- SnSb₂Te₄(0001) with an IrF₃(10-14) overlayer, coincidence cell 2: ML-r2SCAN+rVV10 (remark: this method failed a lab check) work per unit area to separate the interface into two free surfaces 1.42 J m⁻²